Surrogate-model predictions

1. bixbyite In2O3, complex of an extra, interstitial iron atom and interstitial sodium: ML-predicted HSE06 binding energy (positive if they attract) (Fe_i(0) + Na_i(+1) → Fe_i–Na_i(+1)) 0.11 eV
2. Si (Fd-3m), Au migration by the interstitial mechanism, diamond-cubic, charge -1: ML-estimated r2SCAN migration energy 0.69 eV
3. orthorhombic Si2N2O, Co atom at an interstitial site beside a Nb_Si substitution: ML-predicted HSE06 fixed-charge binding energy (q = +2) -0.51 eV
4. corundum (Al2O3), nearest-neighbor pair of a niobium atom occupying an aluminum site and a Lu_Al substitution: surrogate HSE06 binding energy (positive if they attract) (Lu_Al(0) + Nb_Al(-2) → Lu_Al–Nb_Al(-2)) 0.84 eV
5. cubic diamond (C), complex of a single Au atom replacing C and Br substituting for C at nearest-neighbour separation: ML-estimated HSE06 binding energy (positive if they attract) (between neutral defects) 6.6 eV
6. SiGe, ordered as zinc blende (the real alloy is random), P_Ge-Ni_i pair: ML-predicted HSE06 (remark: shallow levels aren't counted) energy of the 0/-1 transition above the valence band top 1.1 eV
7. beta-Ga2O3, nearest-neighbor pair of a Cl_i interstitial and Fe substituting for Ga: surrogate HSE06 stabilization energy of the pair in Fe_Ga(-1) + Cl_i(-1) → Fe_Ga–Cl_i(-2) 0.23 eV
8. Hf0.5Zr0.5O2 in hafnia's polar orthorhombic form, with Hf and Zr in alternate (001) planes, nearest-neighbor pair of a Co atom at an interstitial site and a Ca atom occupying a Hf site: ML-predicted HSE06 complex binding energy, Ca_Hf(-2) + Co_i(+1) → Ca_Hf–Co_i(-1) 0.65 eV